- PbAlNbO6 in P-31c: ML-r2SCAN+U hole density-of-states effective mass 6.7 m_e
- Na2CaPaS4 in P2/m: ML-DFT (r2SCAN) hole density-of-states effective mass 13.1 m_e
- C27H28AsI2PPo in P1: ML-r2SCAN+rVV10 hole density-of-states effective mass 8.1 m_e
- CsNaAgF6 in C2: ML-DFT (r2SCAN) hole density-of-states effective mass 19.1 m_e
- CuB6SbH8Cl4O2 in P-1: ML-r2SCAN+rVV10 hole density-of-states effective mass 10.8 m_e
- LaSF (lanthanum sulfofluoride) in Cc: ML-DFT (r2SCAN) hole density-of-states effective mass 2.75 m_e
- V8Au6S4O37 in P-1: ML-DFT (r2SCAN) hole density-of-states effective mass 7.0 m_e
- Cs2YAcO4 in P2/m: ML-DFT (r2SCAN) hole density-of-states effective mass 2.97 m_e
- K2CdSiO4 in P-3: ML-DFT (r2SCAN) hole density-of-states effective mass 12.9 m_e
- Zr2BiSbPdRu in P1: ML-DFT (r2SCAN) hole density-of-states effective mass 1.69 m_e
- K3GaTe3 in P21/c: ML-r2SCAN+rVV10 hole density-of-states effective mass 2.94 m_e
- MgAl2Cl8 (magnesium chloroaluminate) in C2/c: ML-r2SCAN+rVV10 hole density-of-states effective mass 8.8 m_e
- Pb3O2(TeO4) in Cmcm: ML-r2SCAN+rVV10 hole density-of-states effective mass 4.2 m_e
- ZnMoSe4 in P-6m2: ML-r2SCAN+rVV10 hole density-of-states effective mass 1.81 m_e
- Th2Mg2PbO7 in R-3: ML-DFT (r2SCAN) hole density-of-states effective mass 5.4 m_e
- BaCuAs2O7 in P21/c: ML-DFT (r2SCAN) hole density-of-states effective mass 14.2 m_e
- LiIn7Nb8F48 in R-3: ML-r2SCAN+rVV10 hole density-of-states effective mass 6.3 m_e
- Sm2OS2 in P21/c: ML-DFT (r2SCAN) hole density-of-states effective mass 1.39 m_e
- Gd2TeSeF2 in P63/mmc: ML-DFT (r2SCAN) hole density-of-states effective mass 1.61 m_e
- Ba2RuO5 in I4mm: ML-DFT (r2SCAN) hole density-of-states effective mass 9.8 m_e
- RbClO2 in Cmcm: ML-DFT (r2SCAN) hole density-of-states effective mass 4.6 m_e
- Pb4SnF10 in P4/m: ML-DFT (r2SCAN) hole density-of-states effective mass 8.4 m_e
- Cu2BeGeS4 in I-42m: ML-DFT (r2SCAN) hole density-of-states effective mass 1.55 m_e
- C8H21O4PS in P-1: ML-r2SCAN+rVV10 hole density-of-states effective mass 12.0 m_e
- Cs3V13O28F12 in I-43m: ML-DFT (r2SCAN) hole density-of-states effective mass 10.4 m_e
- CsBi(WO4)2 in R-3: ML-DFT (r2SCAN) hole density-of-states effective mass 7.0 m_e
- Zr2SbAs2Ir3Se in P213: ML-DFT (r2SCAN) hole density-of-states effective mass 2.76 m_e
- Tl2CeCu2S4 in C2/c: ML-DFT (r2SCAN) hole density-of-states effective mass 3.35 m_e
- Si5H3NOS in P21/c: ML-r2SCAN+rVV10 hole density-of-states effective mass 2.85 m_e
- CsLaCr2O8 in P-3m1: ML-DFT (r2SCAN) hole density-of-states effective mass 9.7 m_e
- CuIn3P2Se2 in P-4m2: ML-DFT (r2SCAN) hole density-of-states effective mass 1.62 m_e
- Cs2LiRhBr6 in P-3m1: ML-r2SCAN+rVV10 hole density-of-states effective mass 7.7 m_e